crystal & space group & case & method & remark & result \\
\hline
La$_{3}$Fe$_{4}$Ga$_{4}$ & I-43m, cubic & - & ML-DFT-r2SCAN & - & unscreened free-carrier plasma energy ħω_p 1.69 eV \\
MgCrO$_{4}$ (magnesium chromate) & Cmcm, orthorhombic & - & ML-DFT-r2SCAN & - & IR intensity summed over all modes 3755 km/mol \\
Se$_{4}$H$_{8}$Cl$_{2}$SiSr$_{2}$ & C2/c, monoclinic & - & ML-r²SCAN and r²SCAN+rVV10 & - & ionic dielectric constant 3.25 \\
KNaInTaO$_{5}$ & P4/nmm, tetragonal & - & ML-DFT-r2SCAN & - & E$_{ZPE}$ 57.6 meV/atom \\
Sr$_{2}$Si$_{3}$O$_{8}$ & P-1, triclinic & - & ML-DFT-r2SCAN & - & ionic dielectric constant 4.9 \\
rhodium(001)–tantalum monoboride (111) (CrB type) interface & - & - & ML-r²SCAN+rVV10 & this method failed a lab check & wetting angle θ 34 deg \\
Sr$_{8}$HfRh$_{4}$Ta$_{3}$O$_{24}$ & P-1, triclinic & neutral vacant O site & ML-DFT-r2SCAN & - & vacancy-induced change in total magnetic moment -0.006 μ_B \\
Cs$_{3}$BiS$_{4}$ & Pnma, orthorhombic & - & ML-DFT-HSE06 & - & estimated SOC-corrected minimum direct gap 2.59 eV \\
CuGaGeP$_{3}$ & Pnnm, orthorhombic & - & ML-r²SCAN+rVV10 & - & longitudinal sound velocity 5.66 km s⁻¹ \\
RbBe$_{8}$Te$_{4}$P$_{2}$I$_{3}$ & I-42m, tetragonal & - & ML-r²SCAN+rVV10 and r²SCAN & - & maximum effective transverse piezoelectric coefficient e$_{31}$,f 0.143 C m⁻² \\
PtBaF$_{4}$ & Pc, monoclinic & - & ML-r²SCAN shifted to the HSE06 gap & - & estimated blueshift of the absorption onset from the bandgap 0.153 eV \\
BiSb$_{3}$Se$_{6}$ & R3m, rhombohedral & - & ML-DFT-HSE06 & - & high-frequency polarizability α$_{∞}$ 57.9 Å³ per formula unit \\
Y$_{4}$AsSb$_{2}$Te & Imm2, orthorhombic & - & ML-r²SCAN+rVV10 & - & stiffness coefficient c$_{11}$ 137 GPa \\
Os2TaGa & Fm-3m & - & ML-DFT-r2SCAN & - & largest local moment 0.287 μ_B \\
NaCaVO4 & P63mc & - & ML-DFT-r2SCAN & - & c-axis electron effective mass 7.7 mₑ \\
Ca$_{3}$Mn$_{2}$Pb$_{3}$S$_{10}$ & I4/mcm, tetragonal & - & ML-r²SCAN+rVV10 shifted to the HSE06 gap & - & birefringence (λ = 589 nm) 0.45 \\
MnTl$_{3}$Fe$_{3}$Br$_{15}$ & P4/mbm, tetragonal & - & ML-r²SCAN+U+rVV10 & - & separation between the lowest conduction band and the next one of the same spin 0.00 eV \\
SrTi$_{2}$N$_{3}$ & C2/m, monoclinic & - & ML-DFT-r2SCAN & - & D$_{calc}$ 5.18 g/cc \\
Cs$_{2}$Be$_{3}$Se$_{4}$ & Ibam, orthorhombic & - & ML-DFT-r2SCAN & - & cohesive energy E$_{c}$ including the spin-orbit interaction 3.61 eV per atom \\
BaPtVO$_{6}$ & P312, trigonal & - & ML-PBEsol+U & - & stiffness coefficient c$_{13}$ 60 GPa \\
C$_{12}$N$_{2}$F$_{10}$ & C2/c, monoclinic & - & ML-DFT-r2SCAN & - & highest phonon frequency ω$_{max}$ 1832 1/cm \\
Sc$_{3}$RuZn$_{2}$Ga$_{3}$ & P-62m, hexagonal & - & ML-DFT-r2SCAN & - & stiffness coefficient c$_{13}$ 78 GPa \\
Sc2Si2O7 & C2/m & interstitial H, in the growth that favours it most & ML-r²SCAN with HSE06 band edges & further charges may be stable & defect formation energy of the -1 charge state for E$_{F}$ at the valence band edge 6.82 eV \\
GeSeS3 & C2221 & at 300 K & ML-DFT-r2SCAN & - & wave-like tunneling share of κ$_{L}$ in percent 7.6 \\